None of the values below was calculated or measured; each is a machine-learned estimate of what the named method would yield. Some random noise has been added.

If you need the pairing energy for neutral pair from neutral constituents (positive = bound) for the Hf_i-As_Si complex in zinc-blende Si0.5Ge0.5 (F-43m, ordered arrangement of the alloy atoms), ML-HSE06 gives 0.7 eV.
The predicted binding energy (positive if they attract) (between neutral defects) for a tantalum dopant on a silicon site complexed with a tantalum dopant on a germanium site in zinc-blende Si0.5Ge0.5 (F-43m, compositionally ordered alloy), using ML-HSE06, is about 2.22 eV.
In this work, the pairing energy (energy cost of separating the pair) for neutral pair from neutral constituents for a complex of a substitutional Li atom and a substitutional Na atom in α-germanium at the ML-HSE06 level is 2.2 eV.
ML-HSE06 puts the total binding energy for a vacancy with one Se and one Te on neighbouring lattice sites in silicon (remark: all defects neutral) at about 5.5 eV.
Next is a V_Si-Y_Si pair in zinc-blende Si0.5Ge0.5 (F-43m, no. 216, modeled as an ordered alloy), where ML-HSE06 puts the binding energy (positive if they attract) (between neutral defects) at about 3.00 eV.
The ML-HSE06 prediction for the attachment energy (one extra neutral interstitial joining a neutral cluster, positive if bound) of the vacancy-dopant cluster Si2V in germanium after capturing Mo at an interstitial site is about 3.5 eV.
For Cr on Ge's site next to Li on Ge's site in diamond-cubic Ge (Fd-3m), the binding energy (positive if they attract) (between neutral defects) at the ML-HSE06 level of theory is 1.4 eV.
In this work, the binding energy (positive if they attract) (between neutral defects) for the Zn interstitial complexed with a H dopant on a Si site in zinc-blende Si0.5Ge0.5 (No. 216, chemically ordered alloy) at the ML-HSE06 level is 3.51 eV.
Our ML-HSE06 estimate of the pairing energy (energy cost of separating the pair) for neutral defects for the F_Si-Ag_Si associate in zincblende Si0.5Ge0.5 (long-range-ordered alloy) is 1.52 eV.
System: the complex formed by Cl in an interstitial position and Hf in an interstitial position in diamond cubic Si; functional: ML-HSE06; Eb (neutral pair from neutral constituents, positive = bound): 0.9 eV.
The ML-HSE06 data give the binding energy (neutral pair from neutral constituents, isolated defects minus complex) for a pair made of Ca substituting for Ge and a Ru interstitial (Ca(Ge)–Ru(i)) in zincblende SiGe (F-43m, alloy with ordered site occupancy) as 2.8 eV.
